ML-r²SCAN gives CsH3F4 [R-3c] a hole mass of 14.6 m_e.
ML-r2SCAN+U predicts that Fe₃Mg₂HP₆O₂₂ [#2] has a hole mass of 10.8 m_e.